formula; functional; remark; result
Tl3In on amorphous HfSiO4; ML-r2SCAN meta-GGA; a learned potential made the glass; unrelaxed work of separation 0.24 J/m²
cubic PrH2(110) with a tetragonal Sn(100) overlayer; ML-r2SCAN+rVV10; this method failed a lab check; work of separation 1.42 J/m²